formula  symmetry  system  method  remark  (+/0) charge transition level above the VBM [eV]
Bi$_{2}$Se$_{3}$ (bismuth triselenide)  R$\bar{3}$m, No. 166  point defect Ti$_\text{Bi}$  ML-r2SCAN+rVV10 with HSE06 band edges  further charges may be stable  0.6
Ba2ScTaO6  Fm-3m  F on O's site  ML-DD-RSH-CAM  further charges may be stable  5.4